Estimates for ideal, clean interfaces

ZrTe (10-10) [P-6m2] on top of InAs (100) [F-43m] | surrogate r²SCAN+rVV10 (remark: this method failed a lab check: work of separation) | work of separation: 0.43 J/m²
Ta2N (11-2-1) [P-31m] on top of AgInSe2 (110) [I-42d] | surrogate r²SCAN+rVV10 (remark: this method failed a lab check: work of separation) | work of separation: 2.09 J/m²
Nb3Sn (110) [Pm-3n] on top of V2B3 (010) [Cmcm] | surrogate r²SCAN+rVV10 | work of separation: 5.12 J/m²
PaAs2 (001) [P4/nmm] on top of TbN (100) [Fm-3m] | surrogate r²SCAN+rVV10 (remark: this method failed a lab check: work of separation) | work of separation: 1.13 J/m²